A fitted model's guesses for possibly hypothetical materials (not simulated directly).

[ML-DFT-r2SCAN] Al3V(BO3)4 (R32): electron effective mass m* = 19.7 m_e
[ML-DFT-r2SCAN] AgDyS2 (silver dysprosium sulfide) (C2/c): electron effective mass m* = 0.59 m_e